# Neural-network predictions (not calculations)

Ti5GaRh4 (P4/mmm, No. 123); ML-DFT-r2SCAN; cohesive energy with spin-orbit coupling 5.43 eV/atom
IrSb4P4 (P4/mmm, No. 123); ML-DFT-r2SCAN; cohesive energy with spin-orbit coupling 3.39 eV/atom
Zn2CuSi2Ir3W3 (P-3m1, No. 164); ML-DFT-r2SCAN; cohesive energy with spin-orbit coupling 5.57 eV/atom
SiPdFeAl (F-43m, No. 216); ML-DFT-r2SCAN; cohesive energy with spin-orbit coupling 4.63 eV/atom
Sr2ZnWN4 (Pmn2_1, No. 31); ML-DFT-r2SCAN; cohesive energy with spin-orbit coupling 4.85 eV/atom
RhPdP (P4mm, No. 99); ML-DFT-r2SCAN; cohesive energy with spin-orbit coupling 4.95 eV/atom
Ti2Sc2In (I-4m2, No. 119); ML-DFT-r2SCAN; cohesive energy with spin-orbit coupling 4.08 eV/atom
YMgNbTe6S2 (R-3m, No. 166); ML-r²SCAN+rVV10; cohesive energy with spin-orbit coupling 3.80 eV/atom
Ca3PdO3 (P6_3/m, No. 176); ML-DFT-r2SCAN; cohesive energy with spin-orbit coupling 5.11 eV/atom
HfSi4Ru5 (P4/mmm, No. 123); ML-DFT-r2SCAN; cohesive energy with spin-orbit coupling 6.21 eV/atom
Te7P8Os8S (P-1, No. 2); ML-DFT-r2SCAN; cohesive energy with spin-orbit coupling 4.63 eV/atom
CaSrAuBi (F-43m, No. 216); ML-r²SCAN+rVV10; cohesive energy with spin-orbit coupling 3.40 eV/atom
Hf3Co8In (P3m1, No. 156); ML-DFT-r2SCAN; cohesive energy with spin-orbit coupling 4.99 eV/atom
HgY4Te3 (Pmn2_1, No. 31); ML-r²SCAN+rVV10; cohesive energy with spin-orbit coupling 4.46 eV/atom
Pt5Au2Ga (I4/mmm, No. 139); ML-DFT-r2SCAN; cohesive energy with spin-orbit coupling 4.66 eV/atom
Fr28K2Na15Bi7Sb8 (P1, No. 1); ML-r²SCAN+rVV10; cohesive energy with spin-orbit coupling 1.81 eV/atom
LuZnTe2 (Amm2); ML-r²SCAN+rVV10; cohesive energy with spin-orbit coupling 3.57 eV/atom
Ba2Sr3Pd (Immm); ML-DFT-r2SCAN; cohesive energy with spin-orbit coupling 2.51 eV/atom
GdCuOTe (P4/nmm); ML-DFT-r2SCAN; cohesive energy with spin-orbit coupling 5.13 eV/atom
Cu2AuZr6 (P-3m1); ML-DFT-r2SCAN; cohesive energy with spin-orbit coupling 5.21 eV/atom
BaCaGe2Te6 (Pc, No. 7); ML-r²SCAN+rVV10; cohesive energy with spin-orbit coupling 3.39 eV/atom
Zr3Zn3Rh7Au3 (Cc, No. 9); ML-DFT-r2SCAN; cohesive energy with spin-orbit coupling 4.90 eV/atom
LaPdPt (P6_3/mmc, No. 194); ML-DFT-r2SCAN; cohesive energy with spin-orbit coupling 5.35 eV/atom
CaZrCdAu (Fm-3m); ML-DFT-r2SCAN; cohesive energy with spin-orbit coupling 3.44 eV/atom